# Approximate values from a learned model for materials that may not exist (not calculations)

Calculations on RhSn2/ZnS(110) with ML-r²SCAN yield an interface energy of 1.0 J/m².
With ML-r²SCAN, we obtain for CdAgSn4 in C2/c a plasma frequency of 5.5 eV.